These calculated values have been blurred a little, so none is exact

Calculations on migration of the P_Si–V_Si pair in 3C-carborundum (q=0, unpaired electrons: 1) with approximate r²SCAN yield a migration barrier in all three dimensions of 4.09 eV.
Calculations on Co migration by the interstitial mechanism in Si [Fd-3m] (diamond-cubic, charge 0, unpaired electrons: 1) with approximate HSE yield a migration barrier in all three dimensions of 0.22 eV.